KIn$_2$HO$_3$ (Immm) | ML-DFT-r2SCAN (remark: without LO-TO splitting) | ω$_{max}$(Γ): 2480 cm^-1
In$_3$Au (P4/mbm) | ML-DFT-r2SCAN (remark: without LO-TO splitting) | ω$_{max}$(Γ): 140 cm^-1
Na$_2$SnGe$_2$O$_6$(OH)$_2$ (P$\bar{1}$) | ML-DFT-r2SCAN (remark: without LO-TO splitting) | ω$_{max}$(Γ): 3402 cm^-1
CH3CoNa3O7P2 (P21/m) | ML-r2SCAN+rVV10 (remark: without LO-TO splitting) | ω$_{max}$(Γ): 3599 cm^-1
RbGa$_3$F$_8$ (P4/nmm) | ML-r2SCAN+rVV10 (remark: without LO-TO splitting) | ω$_{max}$(Γ): 630 cm^-1
CaNb$_2$CdF$_{12}$ (C2) | ML-DFT-r2SCAN (remark: without LO-TO splitting) | ω$_{max}$(Γ): 653 cm^-1
TiP2O4·2H2O (C2/c) | ML-r2SCAN+U+rVV10 (remark: without LO-TO splitting) | ω$_{max}$(Γ): 3161 cm^-1
ordered Cd$_{0.5}$Hg$_{0.5}$Se (P3m1) | ML-r2SCAN+rVV10 (remark: without LO-TO splitting) | ω$_{max}$(Γ): 183 cm^-1
LiScTi$_2$O$_6$ (P2$_1$/m) | ML-PBE0 (remark: without LO-TO splitting) | ω$_{max}$(Γ): 857 cm^-1
SrCaBi$_5$O$_9$Cl·H$_2$O (P1) | ML-DFT-r2SCAN (remark: without LO-TO splitting) | ω$_{max}$(Γ): 3575 cm^-1
CaCu$_4$Au$_3$O$_{12}$ (Im$\bar{3}$) | ML-DFT-r2SCAN (remark: without LO-TO splitting) | ω$_{max}$(Γ): 592 cm^-1
CoHf$_2$ (Cmce) | ML-DFT-r2SCAN (remark: without LO-TO splitting) | ω$_{max}$(Γ): 222 cm^-1
K$_4$Cu$_2$Te$_2$S (I$\bar{4}$2m) | ML-r2SCAN+rVV10 (remark: without LO-TO splitting) | ω$_{max}$(Γ): 304 cm^-1
PdPtIn$_2$ (P$\bar{6}$m2) | ML-DFT-r2SCAN (remark: without LO-TO splitting) | ω$_{max}$(Γ): 185 cm^-1
ordered Mg$_{0.5}$Hg$_{0.5}$GeP$_2$ (R3) | ML-DFT-r2SCAN (remark: without LO-TO splitting) | ω$_{max}$(Γ): 395 cm^-1
DyCo(CN)6 (P63/mmc) | ML-DFT-r2SCAN (remark: without LO-TO splitting) | ω$_{max}$(Γ): 2309 cm^-1